Estimated by a model fitted to DFT

compound; space group; case; functional; result
wurtzite GaN; -; C on the Ga sublattice immediately neighbouring Ti substituting for Ga; estimated HSE06; binding energy (Fermi level at the conduction band's bottom) 0.64 eV
monoclinic ZrO₂; P2₁/c, No. 14; vanadium in an interstitial position adjacent to a tellurium substitutional on oxygen; ML-predicted HSE06; E_bind (energy cost of separating the pair) for Te_O⁰ + vanadiumᵢ⁻ -> (Te_O-vanadiumᵢ)⁻ 0.74 eV
zinc-blende SiGe; -; Se-on-Si substitution immediately neighbouring substitutional S on the Ge site, an ordered alloy; ML-estimated HSE06; binding energy (positive if they attract) (Fermi level at the valence band's top) 0.35 eV
α-Ge; -; complex formed by a substitutional P impurity and interstitial vanadium; ML-estimated HSE; binding energy (positive if they attract) (between neutral defects) 0.45 eV
theta-Al2O3; -; first-neighbour pair formed by substitutional P on the Al site and Fe on the Al sublattice; estimated HSE06; pair binding energy (Fe_Al(0) + P_Al(+2) → Fe_Al–P_Al(+2)) 0.05 eV
bixbyite In2O3; -; complex of S substituting for O and the Te-on-O substitution at nearest-neighbour separation; surrogate HSE06; Fermi-level-dependent binding energy at the host's own trapped hole's level -4.19 eV
silicon; -; Cl_i defect paired with Cr at an interstitial site at nearest-neighbour distance; estimated HSE06; binding energy of the neutral pair 1.07 eV
h-BN; P63/mmc; iron replacing a boron atom paired with a Na_i interstitial; ML-HSE06; complex binding energy, Fe_B(-1) + Na_i(0) → Fe_B–Na_i(-1) 1.75 eV
3C-SiC; F-43m; N on C's site next to interstitial Na; surrogate HSE06; binding energy of the neutral pair -0.2 eV
hexagonal La2O3; -; Ga_O substitution paired with Ti on the La site; surrogate HSE06; association energy for Ga_O(+5) + Ti_La(+1) → Ga_O–Ti_La(+6) 0.66 eV
wurtzite BeO; -; B-on-Be substitution and C occupying one O site on neighbouring sites; ML-estimated HSE06; binding energy (Fermi level at mid-gap) 3.38 eV
bulk 2H-WS2; -; Al replacing a W atom next to Nb in place of one W atom; ML-HSE06; binding energy (positive if they attract) (between neutral defects) -0.25 eV
α-quartz GeO2; P3121; Mn interstitial paired with substitutional F on the O site at nearest-neighbour distance; ML-predicted HSE06; binding energy of the neutral pair 2.57 eV
zinc-blende BAs; -; complex of substitutional Sr on the B sublattice and a Ni_i interstitial; ML-estimated HSE06; fixed-charge binding energy for Sr_B(0) + Ni_i(0) → Sr_B–Ni_i(0) 0.5 eV
cubic Y2O3; Ia-3; Al_Y-C_O pair; ML-HSE06; neutral-state association energy 1.39 eV
ZB GaAs; -; nearest-neighbor pair of a N_As substitution and manganese in place of one gallium atom; estimated HSE06; binding energy (positive if they attract) (Mn_Ga(0) + N_As(0) → Mn_Ga–N_As(0)) 0.37 eV